Surrogate-model predictions

- γ-Li$_3$PO$_4$(110) with a rhombohedral InF$_3$(01-12) overlayer: ML-r2SCAN+rVV10 W$_{sep}$ 1.2 J m⁻²
- CrB-type TaB(010) with a monoclinic NbTe$_2$(10-1) overlayer: ML-r2SCAN+rVV10 W$_{sep}$ 2.4 J m⁻²
- cubic GeTe(111) with a cubic LaPb$_3$(111) overlayer: ML-r2SCAN+rVV10 (remark: this method failed a lab check: work of separation) W$_{sep}$ 0.9 J m⁻²
- trigonal Ag$_2$BaS$_2$(0001) with a tetragonal Cu$_2$WS$_4$(001) overlayer: ML-r2SCAN+rVV10 W$_{sep}$ 0.5 J m⁻²
- hexagonal InN(11-20) with a hexagonal Ti(10-10) overlayer: ML-r2SCAN+rVV10 (remark: this method failed a lab check: work of separation) W$_{sep}$ 4.5 J m⁻²
- SiC(110) [F-43m] with a tetragonal MoSi$_2$(101) overlayer: ML-r2SCAN+rVV10 (remark: this method failed a lab check: work of separation) W$_{sep}$ 3.8 J m⁻²
- body-centered tetragonal In(001) with a cubic TaC(100) overlayer: ML-r2SCAN+rVV10 W$_{sep}$ 1.1 J m⁻²
- Pa-3 PtP2(110) on P2/c MgWO4(010): ML-r2SCAN+rVV10 W$_{sep}$ 0.4 J m⁻²
- α-Ti$_3$SiC$_2$(0001) with a fcc Ag(111) overlayer: ML-r2SCAN+rVV10 W$_{sep}$ 3.3 J m⁻²
- P-3m1 Pr2O2S(0001) on F-43m AlAs(110): ML-r2SCAN+rVV10 W$_{sep}$ 0.9 J m⁻²
- orthorhombic BaTiO$_3$(010) with an AlB2-type YSi$_2$(10-11) overlayer: ML-r2SCAN+rVV10 (remark: this method failed a lab check: work of separation) W$_{sep}$ 1.3 J m⁻²
- tetragonal CoPt(100) with a rhombohedral LaCuO$_3$(11-20) overlayer: ML-r2SCAN+rVV10 W$_{sep}$ 3.2 J m⁻²
- hexagonal Pm(0001) with a cubic LuMg(100) overlayer: ML-r2SCAN+rVV10 W$_{sep}$ 2.1 J m⁻²
- C2/m CoGe(001) on Pmc21 InGaN2(100) [wurtzite (11-20)]: ML-r2SCAN+rVV10 (remark: this method failed a lab check: work of separation) W$_{sep}$ 2.5 J m⁻²
- rock-salt LaBi(100) with a monoclinic Pt$_5$Se$_4$(001) overlayer: ML-r2SCAN+rVV10 W$_{sep}$ 1.3 J m⁻²
- tetragonal Ag$_2$BaGeS$_4$(100) with a zinc-blende BeTe(111)A overlayer: ML-r2SCAN+rVV10 W$_{sep}$ 1.1 J m⁻²
- sillenite Bi$_{12}$SiO$_{20}$(110) with a hexagonal Tc(10-10) overlayer: ML-r2SCAN+rVV10 (remark: this method failed a lab check: work of separation) W$_{sep}$ 2 J m⁻²
- zinc-blende AlSb(100) with a monoclinic Li$_3$TaO$_4$(001) overlayer: ML-r2SCAN+rVV10 W$_{sep}$ 1.2 J m⁻²
- tetragonal TlInTe$_2$(100) with a trigonal SrZn$_2$P$_2$(0001) overlayer: ML-r2SCAN+rVV10 W$_{sep}$ 0.4 J m⁻²
- Y(0001) on top of Ni$_2$B(112): ML-r2SCAN+rVV10 (remark: this method has passed no lab check, and failed one on pairs that react) W$_{sep}$ 4 J m⁻²
- cubic HfN(100) with a cubic Nb$_3$Al$_2$C(100) overlayer: ML-r2SCAN+rVV10 W$_{sep}$ 3.4 J m⁻²
- Cu(111) on top of YSi(010): ML-r2SCAN+rVV10 (remark: this method has passed no lab check, and failed one on pairs that react) W$_{sep}$ 2.3 J m⁻²
- Pt(111) on top of ReB$_2$(10−10): ML-r2SCAN+rVV10 (remark: this method has passed no lab check, and failed one on pairs that react) W$_{sep}$ 4.6 J m⁻²
- tetragonal PbClF(001) with a tetragonal ZrSiS(001) overlayer: ML-r2SCAN+rVV10 (remark: this method failed a lab check: work of separation) W$_{sep}$ 0.3 J m⁻²